Estimated by a model fitted to DFT

Beryllium at the silicon position paired with scandium at the carbon position in 4H-SiC was studied in surrogate DFT-HSE06, where its binding energy for neutral defects (isolated defects minus complex) equals 3.96 eV.